Estimated by a model fitted to DFT

- tetragonal V5Si3(100) on top of cubic ScPt(110): ML-estimated r2SCAN+rVV10 W_sep 3.4 J/m^2
- orthorhombic Ni2Si(001) on top of tetragonal Hf5Te4(110): ML-estimated r2SCAN+rVV10 W_sep 2.08 J/m^2
- TaN(11-20) (P-6m2) on top of hexagonal Ho(10-10): ML-estimated r2SCAN+rVV10 W_sep 3.41 J/m^2
- cubic Fe(110) on top of tetragonal Zr2Ni(211): ML-estimated r2SCAN+rVV10 W_sep 4.43 J/m^2